{"formula": "AsGa5N6", "sg": "P3m1, no. 156", "xc": "ML-r2SCAN", "shear modulus G [GPa]": 88}